According to ML-r2SCAN+rVV10 with HSE06 band edges, the scandium diboride (0001) (P6/mmm)/gallium oxide (0001) (R3̄c) contact (remark: this method failed a lab check) has a Schottky barrier height for electrons of 0.0 eV.

At the ML-r2SCAN+rVV10 with HSE06 band edges level, the hafnium dihydride (101) (I4/mmm)/aluminum fluoride (0001) (R3̄c) contact, fit 4 (remark: this method failed a lab check) shows a Schottky barrier height for electrons of 2.9 eV.

According to ML-r2SCAN+rVV10 with HSE06 band edges, Fm-3m Rh2P(100) on R-3c LaAlO3(11-20) (remark: this method failed a lab check) has a Schottky barrier height for electrons of 1.9 eV.

According to ML-r2SCAN+rVV10 with HSE06 band edges, the gold(100) (Fm3̄m)/potassium zinc fluoride (100) (Pm3̄m) contact (remark: this method failed a lab check) has a Schottky barrier height for electrons of 3.3 eV.

According to ML-r2SCAN+rVV10 with HSE06 band edges, Im-3m W(110) on Fm-3m NaCl(100) (remark: this method failed a lab check) has a Schottky barrier height for electrons of 2.2 eV.

At the ML-r2SCAN+rVV10 with HSE06 band edges level, the Pd₂B(101) (Pnnm)/SrCuAs(101̄0) (P6₃/mmc) contact (remark: this method failed a lab check) shows a Schottky barrier height for electrons of 0.8 eV.

At the ML-r2SCAN+rVV10 with HSE06 band edges level, the iron platinum (100) (P4/mmm)/AlInN₂(010) (Pmc2₁) [wurtzite (10-10)] contact (remark: this method failed a lab check) shows a Schottky barrier height for electrons of 0.8 eV.

According to ML-r2SCAN+rVV10 with HSE06 band edges, the VNi₃(112) (I4/mmm)/gallium oxide (011̄2) (R3̄c) contact (remark: this method failed a lab check) has a Schottky barrier height for electrons of 1.0 eV.